Formula & Symmetry & Theory & Elastic constant (C33) [GPa] \\
\hline
La2SbCu3P4 & P-4m2 & ML-r2SCAN meta-GGA & 147 \\
Mg3GaAg2 & Cmmm & ML-r2SCAN meta-GGA & 80 \\
NaGaFe2Se4O & P-1 & ML-r2SCAN meta-GGA & 49 \\
GdAgO3 & P1 & ML-r2SCAN meta-GGA & 189 \\
La6Al4Ga7Ni3Ag4 & R3m & ML-r2SCAN meta-GGA & 132 \\
Y6Mo5Ag & Immm & ML-r2SCAN meta-GGA & 140 \\
LaMgAsPd6 & P312 & ML-r2SCAN meta-GGA & 150 \\
Ag4ZrTe4 & I-42m & ML-r2SCAN+rVV10 & 60 \\
Ti5Te6Se2 & C2/m & ML-r2SCAN+rVV10 & 88 \\
Cu2HgSnTe3S & P2/c & ML-r2SCAN+rVV10 and r2SCAN & 70 \\
BaSr3S3F2 & Cc & ML-r2SCAN+rVV10 & 89 \\
Sc2Si & R-3 & ML-r2SCAN meta-GGA & 145 \\
Ta8Si2Mo7Pt2 & Pmmm & ML-r2SCAN meta-GGA & 430 \\
PbYCuTe3 & Cmcm & ML-r2SCAN+rVV10 & 80 \\
Rb3NaMnF6 & R-3c & ML-r2SCAN+U+rVV10 & 73 \\
Sc3CoAl3Si2 & P-62m & ML-r2SCAN meta-GGA & 221 \\